ML estimates for real and hypothetical materials (not first-principles results).

ML-DFT (r2SCAN) predicts that Pt9Pd3CuAl8Ti3 in P31m, #157 has a bulk modulus K of 185 GPa.
ML-DFT (r2SCAN) predicts that Sr2IrSiSe6 in Cmmm has an estimated band gap of 0.00 eV.
ML-DFT (r2SCAN) predicts that Zr3Al2Si in Pnma has an estimated band gap of 0.00 eV.
ML-DFT (r2SCAN) gives a (211) slab of Dion–Jacobson Nb2LaRbO7 in Imma, #74 (from the bulk band edges) an ionization potential of 6.15 eV.
ML-DFT (r2SCAN) predicts that AuCuYLaO4 in P-1, #2 (at 300 K) has an isotopically pure κph of 4.9 W/(m K).
ML-DFT (r2SCAN) gives Cu3MnP2 in R-3m, #166 a bulk modulus K of 101 GPa.
ML-r²SCAN+rVV10 gives R-3m RbTbSe2(10-14) on P-42m AgIn5Se8(001) (remark: this method failed a lab check) a separation work of 0.53 J/m².
ML-r²SCAN+rVV10 gives a-TeO2-SiO2-Li2O (45.1 mol% SiO2 and 9.9 mol% Li2O, balance TeO2) (remark: a learned potential made the glass) a density of 3.95 g cm⁻³.
ML-r²SCAN+U and HSE06 gives MnTlCl3 in P63/mmc, #194 a high-frequency dielectric constant of 3.57.
ML-DFT (r2SCAN) gives a neutral Ca vacancy in Ca3Ga2Zr3O12 in Ia-3d (Ca-rich) a defect formation energy of 10.23 eV.
ML-r²SCAN+rVV10 gives face-centered cubic Al(111) on a cubic VFeSb(110) substrate, lattice match 2 (remark: this method failed a lab check) a separation work of 2.67 J/m².
ML-DFT (r2SCAN) gives a (10-14) slab of Au2LaAs2 in R-3m, #166 a work function φ of 4.27 eV.
ML-DFT-PBEsol predicts that RbAs2 in Fd-3m, #227 has a resistivity ρ at 300 K of 36.9 uOhm cm.
ML-r²SCAN+rVV10 gives In2MgCaO5 in Cmcm, #63 a G of 72 GPa.
ML-DD-RSH-CAM gives a vacant As site (VAs) in Cu2Na3KAs2 in Pm, #6 (remark: further charges may be stable) a (+1/0) thermodynamic transition level above the valence band edge of 1.43 eV.
ML-DFT (r2SCAN) gives a (010) slab of Al3Ba3N5 in P-1, #2 a specific surface energy of 0.70 J/m².
ML-r²SCAN+rVV10 predicts that CdSn2Se5 in Pccn (at 300 K) has an isotopically pure κph of 1.24 W/(m K).
ML-DFT (r2SCAN) gives a pair of Sr_Ge and Ge_Sr antisite defects in Sr7GeS5 in Cmcm, #63 (charge: 0) a total energy change on exchanging the positions of two nearby atoms of 5.43 eV.
ML-r²SCAN+U predicts that FeGaB2O6 in Cc, #9 has a conduction-band effective mass of 33 m₀.
ML-DFT (r2SCAN) gives a single aluminum impurity atom in Ga in I4/mmm, #139 a solution energy E_sol (elemental solute reference) of 0.26 eV.
ML-DFT (r2SCAN) gives a neutral Si vacancy in BaRh2Si2 in I4/mmm (Si-rich) a defect formation energy of 3.23 eV.
ML-DFT (r2SCAN) predicts that a (31-1) slab of SnGa2Au6 in C2/m, #12 has a specific surface energy of 0.63 J/m².
ML-r²SCAN+rVV10 with HSE06 band edges predicts that monolayer WSSe (S side down) on Ir(111) (remark: this method failed a lab check) has an n-type SBH of 0.75 eV.
ML-DFT (r2SCAN) predicts that Sc2AsSe in R-3m, #166 has an ωp of 4.53 eV.
ML-r²SCAN+rVV10 gives orthorhombic LiC(011) on an orthorhombic Y3TaO7(100) substrate (remark: this method failed a lab check) a separation work of 1.23 J/m².
ML-DFT (r2SCAN) predicts that Mo3P4 in P63/mmc has an estimated band gap of 0.00 eV.
an ML model of a learned potential predicts that a-Y2O3-SiO2-Ta2O5-TiO2 (33.8 mol% Y2O3, 9.9 mol% TiO2 and 7 mol% Ta2O5, balance SiO2) has a density of 4.49 g cm⁻³.
ML-r²SCAN+rVV10 gives Be2NaCs3H8 in P-3m1, #164 an effective hole mass of 1.98 m₀.
ML-DFT-PBEsol predicts that Ru3Nb in P63/mmc, #194 has a resistivity ρ at 300 K of 34.7 uOhm cm.
ML-DFT (r2SCAN) gives amorphous TiO2/La2O3-doped ZrO2 (16.1 mol% TiO2 and 7.5 mol% La2O3) (remark: a learned potential made the glass) a low-frequency dielectric constant of 24.5.
ML-r²SCAN+rVV10 predicts that Mg2RaH6 in P4/mmm, #123 has an estimated band gap of 3.05 eV.
ML-r²SCANh predicts that LaCdGaSnO6 in Pm has a low-frequency dielectric constant of 21.5.